Estimates from a network trained on simulations (not first-principles results).

At the ML-hybrid DFT (HSE06) level, SrHf2Ti4Al2O16 [P2] shows an estimated band gap of 4.83 eV. According to ML-DFT (r2SCAN), glassy La0.41Te0.37Ge0.22 (remark: a learned potential made the glass) has a static dielectric constant of 24.8. At the ML-r2SCAN+U and HSE06 level, InAu3O6 [C2/m] shows a static dielectric constant of 9.0. At the ML-DFT (r2SCAN) level, LaY2Co4Ga2 [P63/mmc] shows an estimated band gap of 0.00 eV. According to ML-DFT (r2SCAN), a neutral In vacancy (VIn) in neodymium indate perovskite (at the In-rich extreme) has a formation energy of 8.30 eV. At the ML-DFT (r2SCAN) level, amorphous Ag58Ga22Al20 oxide (remark: a learned potential made the glass) shows a static dielectric constant of 13.4. According to ML-DD-r2SCANH with spin-orbit coupling, In6Ti2S13 [R-3] has an estimated band gap of 1.54 eV. According to ML-r2SCAN+rVV10 with HSE06 band edges, a Fm-3m Pt(111)/R-3m CdCl2(0001) stack (remark: this method failed a lab check) has an electron barrier of 1.17 eV. At the ML-hybrid DFT (HSE06) level, Na3LiNp2Se6 [C2/c] shows an estimated band gap of 2.12 eV. According to ML-r2SCAN with hybrid band edges, amorphous BLaO3 on Ge7Sn (remark: a learned potential made the glass; this method failed a lab check) has an electron barrier of 3.81 eV. According to ML-hybrid DFT (HSE06), EuSb2S6 [P-31m] has an estimated band gap of 0.09 eV. According to ML-HSE06 + spin-orbit coupling, the AlP/AlAs0.5625P0.4375 heterojunction, strained to GaAs0.25P0.75 (110) (remark: this method failed a lab check) has an electron barrier from the first layer into the second of 0.03 eV.